# Properties predicted by machine learning (not calculations)

crystal & space group & method & remark & result \\
\hline
Fr$_{3}$Rb$_{2}$CO$_{2}$F$_{5}$ & P6$_{3}$/m, No. 176 & ML-r²SCAN+rVV10 & - & predicted energy gap 4.5 eV \\
junction between silver niobate and Sr$_{0.5}$Ca$_{0.5}$HfO$_{3}$ (substrate: SrTiO$_{3}$(001)) & - & an ML model of a dielectric-dependent hybrid + spin-orbit coupling & this method failed a lab check & ΔE$_{c}$ (Sr$_{0.5}$Ca$_{0.5}$HfO$_{3}$ relative to AgNbO$_{3}$) 3.0 eV \\